Estimates, from a fitted model

# ML-estimated E_g [eV]; ML-estimated average volume per atom [Å³]; ML-estimated formation enthalpy [eV/atom]; ML-estimated shear modulus [GPa]
Tl2PbSeS2 is 1.02 27.3 -0.35 11.5
Cs1.9Na0.1ZnTe8Ge3 is 1.09 36.2 -0.47 8.8
Be0.38Zn0.62O is 4.55 9.85 -2.28 70
SSeSi is 2.61 26.3 -0.72 8.4
Cu3Bi6O10I is 1.84 17.40 -1.10 24.1
Bi1.26Sb0.74Te3 is 0.15 33.0 -0.14 19.3
SrDy0.8Gd0.2CuTe3 is 1.30 29.3 -1.36 20.8
RbGa5Se6 is 2.19 26.7 -0.92 15.1
La0.01Yb0.99SbO4 is 4.16 12.31 -2.67 75
ErZnAgP2 is 0.94 19.19 -0.78 44.5
Fe0.9Co0.1AlO3 is 2.31 9.65 -2.55 98
CsCd4In4.94Ga0.06Se12 is 1.77 29.4 -0.73 13.6
Ba3Ho2(AsS4)4 is 2.48 25.5 -1.17 16.2
CsSnAs3S8 is 2.14 26.4 -0.46 11.5
HCa2Nb3O10 is 3.69 12.37 -2.90 52
Cu6Ge6H12S24 is 2.45 17.92 -0.34 18.3
AsCl2.76Br0.24 is 4.20 28.9 -0.77 5.3
thulium sesquitelluride (Ia-3) is 1.25 33.0 -1.52 23.8
Ca3La2TeO9 is 4.19 14.23 -3.05 61
CoH4Cl2O8 is 4.24 11.17 -0.55 13.8
Al1.7Ga0.3O3 is 7.98 8.84 -3.30 139
Sn0.8TeIn4Sb2Ge0.2 is 0.24 33.8 -0.17 19.5
Nd4Se0.6S2.4O4 is 2.77 18.79 -3.20 47.5
Pb0.85Zn0.15S is 1.44 25.6 -0.54 20.4
Al0.95Ga0.05PS4 is 3.42 24.5 -0.73 10.3
AlBi25O39 is 3.07 16.17 -1.33 29.4
K3W0.5Ti1.5Br9 is 1.20 31.1 -1.62 7.0
Rb2Yb2Ti3O10 is 3.49 13.09 -3.30 62
Fe2.8Ga0.2O4 is 1.79 10.31 -1.71 62
Ca3.3Tb0.7Bi3 is 0.27 31.5 -1.02 24.6
CsPbCClO3 is 4.00 20.8 -1.67 12.0
Tl1.98Li0.02S is 1.12 28.7 -0.34 7.1